compound & symmetry & case & method & remark & result \\
\hline
rhombohedral AgTi₂(AsO₄)₃ & R3̄c & - & ML-DFT (r2SCAN) & - & αV/3 at 300 K 2.9 ppm/°C \\
HfO₂-Al₂O₃-P₂O₅ glass (18.4 mol% Al₂O₃ and 13.2 mol% P₂O₅, balance HfO₂) & - & - & ML-DFT (r2SCAN) & a learned potential made the glass & εs 11.6 \\
orthorhombic CaCl₂(010)/orthorhombic YAlO₃(100), lattice match 2 & - & - & ML-r2SCAN+rVV10 & this method failed a lab check & ideal work of separation (W_sep) 1.12 J m-2 \\
cubic rubidium hexafluorotitanate & Fm3̄m & (2 1 1) face, from the bulk band edges & ML-DFT (r2SCAN) & - & ionization potential 9.17 eV \\